Compound  Symmetry  System  Functional  Result
V3HfO9  Cmc2_1, no. 36  -  ML-r2SCAN+U  energy of the lowest non-ferromagnetic order relative to the ferromagnetic state -1 meV per magnetic atom
Mn3K2S4  P2/c, no. 13  -  ML-r2SCAN+rVV10  spacing of the two lowest CBs 0.03 eV
Zn2TlCl5  I4/mcm, no. 140  -  ML-DFT-HSE06  electronic polarisability 20.8 Å³ per formula unit
Al6Fe7  R-3m, no. 166  -  ML-DFT-r2SCAN  current spin polarization 66 %
Au2Pt3Ga3Y4  Fmmm, no. 69  -  ML-DFT-r2SCAN  reflectivity at 550 nm 49.1 %
Sn3NiZr4  P4/mmm, no. 123  -  ML-DFT-r2SCAN  volume dependence of the magnetic moment, ∂ln m/∂ln V 3.47
Pt3Zr4CaO12  P1, no. 1  -  ML-DFT-PBEsol  net spin moment 0.000 μ_B/atom
Pr7ErCu3O15  Cm  -  ML-r2SCAN and HSE06  highest shear-mode piezoelectric charge coefficient 8.2 pC/N
SrCaCuO3  C2/m  at 300 K  ML-DFT-r2SCAN  four-phonon scattering as a percentage of all scattering of heat-carrying phonons 4.89
Ge2Se5  I41/acd  (101) surface  ML-r2SCAN+rVV10  energy of filled surface states above the top of the valence band 0.188 eV
K3EuSb2O6  P-3m1  -  ML-DFT-r2SCAN  estimated dE_g^dir/d ln V -0.49 eV
MoHf2Pb3O9  C2/m, no. 12  -  ML-r2SCAN+U  Young's modulus 183 GPa